Task: estimate the ML-r²SCAN+rVV10 result for a-Y28.8Zr5.4Al4.7O61.1 (remark: a learned potential made the glass).
Answer: volumetric mass density 5.00 g/cc

Task: estimate the ML-r²SCAN+rVV10 result for hexagonal lithium thioantimonate(III) (P6_3/m) (remark: without LO-TO splitting).
Answer: highest Γ-point phonon frequency 431 cm^-1

Q: What does ML-r2SCAN give for an AuAl2/BeTe (110) stack?
A: The areal energy density of the interface is 0.95 J/m2.

Q: What does ML-r²SCAN+rVV10 give for the (100) surface of RbTaI6 (C2/c)?
A: The specific surface energy is 0.17 J/m2.